Estimated by a model fitted to DFT

When Bi on Si's site next to P on Si's site in 4H-SiC (space group P63mc) is calculated with ML-predicted HSE06, the E_bind (EF at the CBM, energy released on pairing) is 0.55 eV.